Surrogate-model predictions

| crystal | functional | remark | work of separation [J/m2] |
|---|---|---|---|
| NiSb2(101) deposited on LaZn5(0001) | estimated r²SCAN+rVV10 | - | 1.8 |
| Pm-3m TbHg(110) on I4/mmm MoSi2(101) | estimated r²SCAN+rVV10 | - | 2.84 |
| R-3m CaCN2(01-12) on Pmmm KAuO2(011) | estimated r²SCAN+rVV10 | - | 0.54 |
| MnSb(10-10) deposited on LiTl(110) | estimated r²SCAN+rVV10 | - | 1.13 |
| Mo3B2(100) deposited on RbN3(101) | estimated r²SCAN+rVV10 | this method failed a lab check: work of separation | 0.95 |
| Gd2BiO2(001) deposited on SiS2(110) | estimated r²SCAN+rVV10 | this method failed a lab check: work of separation | 1.19 |
| FePd(001) deposited on Pt(100) | estimated r²SCAN+rVV10 | - | 5.7 |
| Ca2AsI(10-14) deposited on Cu2CdSiTe4(001) | estimated r²SCAN+rVV10 | - | 0.79 |
| LaBi(100) deposited on SiO2(100) [P41212] | estimated r²SCAN+rVV10 | this method failed a lab check: work of separation | 1.8 |
| Ce(001) on MoO2(−101) (tugarinovite structure) | estimated r²SCAN+rVV10 | this method has passed no lab check, and failed one on pairs that react | 3.57 |
| Mo2GaC(0001) deposited on LaRh(010) | estimated r²SCAN+rVV10 | - | 2.94 |
| TiB(001) deposited on RbAu(110) | estimated r²SCAN+rVV10 | this method failed a lab check: work of separation | 1.55 |